Estimates, from a fitted model

ML-estimated band gap [electronvolts]:
La4Sn3Cd3Cu6S18: 1.85
Ba5Cd3Si3Sn4S22: 2.92
In0.7Ga0.3Sb: 0.27
SrHf0.58Ti0.42O3: 3.57
GdScTeO6: 4.42
TaZn2Ag3O6: 2.61
Al2Cu2As0.03Se0.97S3 (C2): 3.17
KH3S1.98N0.02O6: 6.14
Tl9Sm0.8Tb0.2Te6: 0.50
PbFBr0.26I0.74: 2.88
CuGa0.73In0.27S2: 2.08
YCuOSe0.94S0.06 (P4/nmm): 2.59
KRhO2: 1.85
Sb8Ca3S15 (C2/c): 1.51
Dy(GaTe2)3: 0.71
Ta3Cl8: 1.24